Learned estimates of DFT results for real and hypothetical materials.

| crystal | space group | system | functional | remark | result |
|---|---|---|---|---|---|
| AgNbO3–YScO3 heterointerface, strained to GdScO3 (001) | - | - | an ML model of a dielectric-dependent hybrid + spin-orbit coupling | this method failed a lab check | barrier height for holes going from the first layer to the second layer 0.9 eV |
| C2/c LaNbO4(010) on Fm-3m ThN(100) | - | - | ML-r2SCAN+rVV10 | this method failed a lab check | ideal work of separation 1.5 J m⁻² |
| AgMg2AlTe4 | I-42m | Co on Al's site | an ML model of the study of a defect (r2SCAN+rVV10, against HSE06's band edges) | further charges may be stable | defect formation energy for a midgap Fermi level, minimized over the allowed atomic chemical potentials 0.7 eV |
| Sc2InGaTe2Se2 | C2 | In-site vacancy, in the growth that favours it most | ML-r2SCAN+rVV10 with HSE06 band edges | further charges may be stable | ΔH_f (E_F = E_VBM + E_g/2) -0.1 eV |
| amorphous La2O3-HfO2-SiO2 (molar ratio 52.7:24.4:22.9) | - | - | ML-r2SCAN+rVV10 | a learned potential made the glass | density (d) 6.3 g/cm3 |
| amorphous Al2O3-MgO-Sc2O3-SiO2 (molar ratio 27.1:52.8:11.8:8.3) | - | - | ML-HSE06 | a learned potential made the glass | predicted E_g including tail states 5.1 eV |
| Al(111) deposited on Ta-terminated Ta2N(10−11) (ε-Fe2N type) | - | - | ML-r2SCAN+rVV10 | this method failed a lab check | ideal work of separation 3.8 J m⁻² |
| U3Rh2O12 | P2_1/c | - | ML-r2SCAN+U | - | heat of formation -2.6 eV/atom |
| Ra2ZnGe2O7 (100) surface | P-42_1m | from the bulk band edges | ML-r²SCAN | - | ionisation energy 6.5 eV |
| C16H8F8I4S2 | P-1 | I_H + H_I antisite pair, charge: 0 | ML-r2SCAN+rVV10 | - | energy required to interchange two atoms on nearby lattice sites 2.8 eV |
| Cu(001) deposited on Zr-terminated CaZrO3(010) (orthorhombic perovskite type) | - | - | ML-r2SCAN+rVV10 with HSE06 band edges | - | Schottky barrier height for electrons 2.2 eV |
| La2CuAg2 | C2/m | - | ML-r²SCAN | - | heat of formation -0.2 eV/atom |